Machine-learning estimates, not calculations

Compound  Space group  System  Functional  Remark  Result
β-Ga2O3  C2/m  Sn on Ga's site next to interstitial Cu  ML-predicted DFT-HSE06  shallow levels aren't counted  ε(+3/+2) − E_v 1.44 eV
HfZrO₄ (HZO)  Pc  Fe–F defect pair (Fe_Hf–Fᵢ), alloy in an ordered configuration  estimated DFT-HSE06  shallow levels aren't counted  ε(+2/+1) − E_v 0.33 eV
2H-tungsten disulfide  P6₃/mmc  Cl–La defect pair (Cl_S–La_W)  ML-estimated DFT-HSE06  shallow levels aren't counted  acceptor ionization energy (0/-1) 0.53 eV
α-alumina  R3̄c  Al–vacancy defect pair (Al_O–V_O)  ML-predicted DFT-HSE06  shallow levels aren't counted  ε(+7/+5) − E_v 1.56 eV
alpha-beryllium oxide  -  C–vacancy defect pair (C_Be–V_O)  estimated DFT-HSE06  shallow levels aren't counted  ε(-2/-3) − E_v 8.04 eV
rutile tin dioxide  P4₂/mnm  Fe–Sn defect pair (Fe_Sn–Snᵢ)  ML-DFT-HSE06  shallow levels aren't counted  ε(+2/+1) − E_v 2.83 eV
4H-silicon carbide  P6₃mc  Al–O defect pair (Al_C–O_C)  ML-DFT-HSE06  shallow levels aren't counted  acceptor ionization energy (0/-1) 2.48 eV
cubic yttrium oxide  Ia3̄  Hf–Mo defect pair (Hf_Y–Mo_Y)  ML-predicted DFT-HSE06  shallow levels aren't counted  ε(+1/0) − E_v 4.69 eV
α-quartz silica  -  Sc–Si defect pair (Sc_Si–Siᵢ)  estimated DFT-HSE06  shallow levels aren't counted  ε(+1/-1) − E_v 5.55 eV
β-silicon nitride  -  O–Re defect pair (O_N–Re_Si)  ML-DFT-HSE06  shallow levels aren't counted  ε(+1/0) − E_v 3 eV
zinc-blende gallium antimonide  -  W–vacancy defect pair (W_Ga–V_Ga)  ML-DFT-HSE06  shallow levels aren't counted  ε(-1/-2) − E_v 0.24 eV
BN  F-43m  Na on B's site next to interstitial Fe  estimated DFT-HSE06  shallow levels aren't counted  acceptor ionization energy (0/-1) 2.88 eV
wurtzite aluminum nitride  P6₃mc  Ga–Na defect pair (Ga_Al–Na_Al)  surrogate DFT-HSE06  shallow levels aren't counted  ε(+1/0) − E_v 0.48 eV
bixbyite indium oxide  -  Ga–Te defect pair (Ga_In–Te_O)  ML-estimated DFT-HSE06  shallow levels aren't counted  ε(+2/0) − E_v 1.45 eV
cubic cadmium telluride  -  vacancy–Cu defect pair (V_Te–Cuᵢ)  ML-DFT-HSE06  shallow levels aren't counted  ε(+3/+1) − E_v 0.6 eV
C  Fd-3m  Mn on C's site next to O on C's site  ML-estimated DFT-HSE06  shallow levels aren't counted  ε(+2/+1) − E_v 0.6 eV
HfO₂ (hafnium oxide)  Pca2₁  Re–vacancy defect pair (Re_Hf–V_Hf)  ML-DFT-HSE06  shallow levels aren't counted  ε(-3/-4) − E_v 4.61 eV
α-quartz GeO2  P3121  Cu on Ge's site next to S on O's site  estimated DFT-HSE06  shallow levels aren't counted  ε(+1/0) − E_v 2.4 eV
wurtzite GaN  P63mc  P on N's site next to interstitial Co  surrogate DFT-HSE06  shallow levels aren't counted  ε(+2/+1) − E_v 1.44 eV
diamond cubic Si  Fd-3m  interstitial Cu next to interstitial Ni  estimated DFT-HSE06  shallow levels aren't counted  ε(+1/0) − E_v 0.97 eV
rutile titanium dioxide  -  La–N defect pair (La_Ti–Nᵢ)  surrogate DFT-HSE06  shallow levels aren't counted  acceptor ionization energy (0/-1) 1.92 eV
Si₂N₂O (disilicon dinitride oxide)  Cmc2₁  Fe–Nb defect pair (Fe_Si–Nb_Si)  surrogate DFT-HSE06  shallow levels aren't counted  acceptor ionization energy (0/-1) 3.54 eV
zinc-blende GaAs  F-43m  S on As's site next to interstitial K  ML-predicted DFT-HSE06  shallow levels aren't counted  ε(+2/0) − E_v 1.14 eV
diamond-cubic germanium  Fd3̄m  B–F defect pair (B_Ge–F_Ge)  ML-estimated DFT-HSE06  shallow levels aren't counted  ε(+2/+1) − E_v 0.29 eV